As1 Ba1 Bi3 In3 (C2/m) was studied in ML-r2SCAN+rVV10 (remark: without LO-TO splitting), where its highest-frequency Γ mode without LO–TO splitting equals 193 cm-1. Within ML-DFT-r2SCAN, the (131) Gd3 O7 Os1 surface (Amm2) is found to have a surface formation energy of 1.2 J m⁻². TiNi2Ga in contact with O-terminated diamond(111) was studied in ML-r2SCAN with HSE06 band edges (remark: this method failed a lab check), where its n-type barrier height equals 3.5 eV. Within ML-r2SCAN+rVV10 with HSE06 band edges, gallium antimonide (110) (F-43m) with an yttrium platinum antimonide (100) (F-43m) overlayer is found to have a valence band step from GaSb to YPtSb of 0.5 eV. the interface of Si0.84375Ge0.15625 with Si0.65625Ge0.21875Sn0.125 on a (001) Ge substrate was studied in ML-HSE06 + SOC (remark: this method failed a lab check), where its conduction band step from Si0.84375Ge0.15625 to Si0.65625Ge0.21875Sn0.125 equals 0.3 eV. V_H in rubidium hydride (Fm-3m) was studied in ML-r2SCAN+rVV10 with HSE06 band edges (remark: further charges may be stable), where its (+/0) level relative to the valence band maximum equals 2.6 eV. Al7 N6 O2 Rb1 (Pnma) was studied in ML-DFT-r2SCAN, where its mean linear CTE at room temperature equals 4 ppm/K. La_Y in Ba2 O5 Y2 (C2/m) was studied in ML-DFT-HSE06 (remark: further charges may be stable), where its acceptor ionization energy (0/-) equals 4.5 eV. O6 Ti1 Zn3 (P2/m) was studied in ML-DFT-r2SCAN, where its formation energy from the elements equals -1.9 eV atom⁻¹. Sc as a dilute alloying solute in hafnium metal (P6_3/mmc) was studied in ML-DFT-r2SCAN, where its solution energy relative to the elemental solute equals 0.0 eV. Y in Cu at 750 K was studied in ML-DFT-r2SCAN, where its ΔG_seg at grain boundaries equals -1.4 eV. Within ML-r2SCAN with HSE06 band edges, Li_Mg in magnesium metatitanate (R-3) (in the growth limit that most favours this defect) (remark: further charges may be stable) is found to have a formation energy ΔE_f with the Fermi level at the center of the bandgap of 0.3 eV. Within an ML model of the study of adsorption in HSE06+D4 (starting from r2SCAN's structures), the (130) C2 Fe4 Ga1 surface (Cmcm) is found to have an adsorption energy of hydrogen from HSE06 with the D4 dispersion correction of -0.7 eV. Ba migration by the vacancy mechanism in BaScBSe4 (C2/m) (charge: 2, path: the easiest) was studied in ML-HSE06 on a learned potential's paths, where its migration barrier E_m equals 0.9 eV. amorphous Mo94Ta6 oxide was studied in ML-DFT-r2SCAN (remark: a learned potential made the glass), where its DC dielectric constant equals 14. Within ML-DFT-r2SCAN, the (001) surface of Ca4CuAuN2 (Amm2) is found to have a workfunction of 2.7 eV. Within ML-DFT-r2SCAN, Mg4IrPdSi2 (P-6m2) (remark: without LO-TO splitting) is found to have a highest-frequency Γ mode without LO–TO splitting of 371 cm-1. a Cr3Ag/a-Al2O3 gate stack was studied in ML-DFT-r2SCAN (remark: a learned potential made the glass), where its unrelaxed interfacial separation energy per unit area equals 0.9 J m⁻². Zn as a dilute alloying solute in cobalt metal (Fm-3m) was studied in ML-DFT-r2SCAN, where its solution energy relative to the elemental solute equals 0.1 eV. Within ML-DFT-r2SCAN, Cs5 K4 O28 Rb15 Si2 Ti6 (P2_12_12_1) (temperature: 300) is found to have a mean κ_lat at room temperature with no phonon–isotope scattering (r2SCAN phonon BTE) of 0.5 W/mK. Within ML-DFT-r2SCAN, N2 Ti1 Y1 (Pnma) is found to have a rigidity modulus of 128 GPa. CoCrAlSe4 (P4122) was studied in ML-DFT-r2SCAN, where its hole mass equals 1.8 m_0. Fm-3m CaF2(110) on F-43m InP(100) was studied in ML-r2SCAN+rVV10 with HSE06 band edges, where its valence band step from InP to CaF2 equals -5.2 eV. Within ML-DFT-r2SCAN, Ir3 Li24 O30 Ru2 Si4 (P6_3cm) is found to have a hole mass of 14 m_0.